Output of a DFT surrogate for known or invented materials (not first-principles results).

Mg4Si2CuNiSb4 in P63/mmc, (10-11) surface by an ML model of the study of adsorption in HSE06 (starting from r2SCAN+rVV10's structures) => ΔE_ads(COOH) at the HSE06 level -1.33 eV
Y₀.₅Bi₀.₅ScO₃/LaAlO₃ interface (substrate: CaSnO₃(001)) by an ML model of a dielectric-dependent hybrid+SOC (remark: this method failed a lab check) => conduction-band offset (second layer minus the first layer) 0.31 eV